Machine-learning estimates, not calculations

1. monoclinic ZrO2, Ti_Zr substitution beside a niobium atom occupying a zirconium site: ML-predicted HSE06 (remark: shallow levels aren't counted) thermodynamic charge transition level (-1/-2) from the valence band 4.66 eV
2. monoclinic HfO2, Fe on Hf's site next to N on O's site: ML-HSE06 (remark: shallow levels aren't counted) +4/+3 ionization level above the VBM 0.61 eV
3. hafnon, HfSiO4, complex of a carbon atom occupying an oxygen site and yttrium substituting for silicon: ML-predicted HSE06 (remark: shallow levels aren't counted) E(+5/+3) − E_VBM 2.36 eV